{"formula": "melt-quenched amorphous Ta0.47Si0.36Al0.17O2.15", "xc": "ML-r2SCAN", "remark": "a learned potential made the glass", "E_form [eV atom⁻¹]": -2.96}
{"formula": "melt-quenched amorphous silicon scandium oxynitride (Sc/(Si+Sc) = 0.34, N/(N+O) = 0.11)", "xc": "ML-r2SCAN", "remark": "a learned potential made the glass", "E_form [eV atom⁻¹]": -2.92}
{"formula": "MgAg4TeF6", "sg": "Pmn21, #31", "xc": "ML-r2SCAN", "effective hole mass [m_0]": 1.86}
{"formula": "GeTe(111) (Fm-3m) grown on AlN(10-10) (P63mc)", "xc": "ML-r2SCAN+rVV10", "remark": "this method failed a lab check", "work of interfacial separation [J m-2]": 1.19}
{"formula": "Cu4HfO4", "sg": "P21/c, #14", "xc": "ML-r2SCAN", "shear modulus [GPa]": 22.9}
{"formula": "EuRhTeO6", "sg": "P-31c, #163", "xc": "ML-r2SCAN", "estimated energy band gap [eV]": 0.00}
{"formula": "Rb4KNaBi2", "sg": "P-6m2, #187", "xc": "ML-r2SCAN+rVV10", "effective hole mass [m_0]": 2.95}
{"formula": "YZn(110) (Pm-3m) grown on Ag2O(110) (Pn-3m)", "xc": "ML-r2SCAN+rVV10", "remark": "this method failed a lab check", "work of interfacial separation [J m-2]": 4.76}
{"formula": "ErBi2O4Cl", "sg": "P4/mmm", "case": "interstitial H", "xc": "ML-r2SCAN with HSE06 band edges", "remark": "further charges may be stable; 4f levels left out", "trap level Et − Ev (0/+) [eV]": 2.43}
{"formula": "Hf2Si(001) (I4/mcm) grown on GeAsSe(001) (Pnna)", "xc": "ML-r2SCAN+rVV10", "remark": "this method failed a lab check", "work of interfacial separation [J m-2]": 2.79}
{"formula": "HgS", "sg": "P6422, #181", "xc": "ML-r2SCAN+rVV10", "mean κ_lat at room temperature with no phonon–isotope scattering (r2SCAN phonon BTE) [W/(m K)]": 1.46}
{"formula": "MnSi/amorphous HfO2 gate stack, with 4.5 interfacial O atoms per nm²", "xc": "ML-r2SCAN", "remark": "a learned potential made the glass; this method failed a lab check", "effective workfunction Φ_eff [eV]": 4.45}